Output of a DFT surrogate for materials that may not exist (not first-principles results):

## Zr$_2$Ag/AlGaSb$_2$ (001) stack
ML-DFT (r2SCAN) results
interfacial energy σ: -0.33 J/m2

## ZnHfN (space group P3), (0001) surface
ML-DFT (r2SCAN) results
specific surface energy: 1.04 J/m2